Estimated by a model fitted to DFT

Task: estimate the estimated HSE06 result for the Be–Zn complex (Be_C–Zn_C) in diamond (carbon).
Answer: pair binding energy for Be_C^- + Zn_C^0 -> (Be_C-Zn_C)^- (energy released on pairing) 4.28 eV

Q: What does ML-estimated HSE06 give for Sn on Si's site next to interstitial Be in α-quartz SiO2 (P3221)?
A: The pair binding energy for neutral pair from neutral constituents (energy released on pairing) is 2.16 eV.

Q: What does surrogate HSE06 give for the Cl–Cl complex (Cl_C–Cl_i) in zinc-blende silicon carbide?
A: The pair binding energy for Cl_C^+ + Cl_i^- -> (Cl_C-Cl_i)^0 (energy released on pairing) is 1.6 eV.

Q: What does ML-estimated HSE06 give for the Fe–Ti complex (Fe_Al–Ti_Al) in α-aluminum oxide (R-3c)?
A: The pair binding energy for Fe_Al^0 + Ti_Al^+ -> (Fe_Al-Ti_Al)^+ (energy released on pairing) is 0.1 eV.